Estimates for ideal, clean interfaces

compound & method & remark & work of separation W$_{sep}$ [J/m²] \\
\hline
AgMg (110) in contact with B-terminated MgB$_2$ (10−14) (aluminium diboride type) & surrogate r2SCAN+rVV10 & this method has passed no lab check, and failed one on pairs that react & 1.7 \\
Pb (001) in contact with RuO$_2$ (110) (rutile type) & surrogate r2SCAN+rVV10 & this method has passed no lab check, and failed one on pairs that react & 1.4 \\
ScPt (110) covered by VRh$_3$ (110) & surrogate r2SCAN+rVV10 & - & 3.9 \\
Fm-3m Ag(111) on Pbam Y4C5(110) & surrogate r2SCAN+rVV10 & - & 1.7 \\
Nb$_5$Te$_4$ (100) covered by Re (10-11) & surrogate r2SCAN+rVV10 & - & 1.8 \\
Ti$_2$AlN (0001) covered by Nb (100) & surrogate r2SCAN+rVV10 & - & 4 \\
I4/mcm Ni2B(110) on Pm-3m LaCd(111) & surrogate r2SCAN+rVV10 & - & 3.3 \\
Bi (01-12) covered by PdSi (111) & surrogate r2SCAN+rVV10 & - & 1.3 \\
Pm-3m HoHg(110) on F-43m AlSb(110) & surrogate r2SCAN+rVV10 & this method failed a lab check: work of separation & 1.6 \\
UO$_3$ (110) covered by FeNi$_3$ (110) & surrogate r2SCAN+rVV10 & this method failed a lab check: work of separation & 2.1 \\
K$_3$Sb (0001) covered by Al$_4$C$_3$ (0001) & surrogate r2SCAN+rVV10 & - & 0.4 \\
δ-NbN (100) covered by PtGe$_2$ (101) & surrogate r2SCAN+rVV10 & - & 1.9 \\
Fm-3m Ir(111) on Pm-3m Cu3Au(110) & surrogate r2SCAN+rVV10 & - & 3.6 \\
P63/mmc Mg(10-11) on Fm-3m Co2FeAl(110) & surrogate r2SCAN+rVV10 & - & 2.5 \\
Cmcm Pd3Te2(010) on Pnma FeB(210) & surrogate r2SCAN+rVV10 & - & 2.2 \\
K$_3$As (10-10) covered by RbO (001) & surrogate r2SCAN+rVV10 & - & 0.3 \\
BaAg$_2$ (112) covered by CoSi$_2$ (110) & surrogate r2SCAN+rVV10 & - & 2 \\
MgSb$_2$O$_6$ (001) covered by Ag$_2$SiO$_3$ (001) & surrogate r2SCAN+rVV10 & - & 1.5 \\
LaN (100) covered by BiOF (001) & surrogate r2SCAN+rVV10 & - & 1.2 \\
ZnSe (110) covered by Mg$_2$GeO$_4$ (111) & surrogate r2SCAN+rVV10 & - & 1.3 \\
Cu$_2$HgGeS$_4$ (110) covered by CuCl (110) & surrogate r2SCAN+rVV10 & - & 0.6 \\
Ba$_5$Sb$_4$ (201) covered by TiRe (110) & surrogate r2SCAN+rVV10 & this method failed a lab check: work of separation & 2.2 \\
Y (0001) in contact with Nb$_2$O$_5$ (100) (B-type pentoxide type) & surrogate r2SCAN+rVV10 & this method failed a lab check: a work of adhesion's change between two substrates & 3.8 \\
Ba$_3$V$_2$O$_8$ (0001) covered by CaPdF$_6$ (11-20) & surrogate r2SCAN+rVV10 & - & 0.5 \\